ML-HSE06 predicts that the (1-21) surface of Cs2NaAlAs2 in P-1 (from the bulk band edges) has an IP of 2.48 eV.

ML-r²SCAN gives Y3Sc2V5O20 in I41/amd an average lattice thermal conductivity κ_L at 300 K without isotope scattering (Boltzmann transport equation, r2SCAN) of 2.55 W m⁻¹ K⁻¹.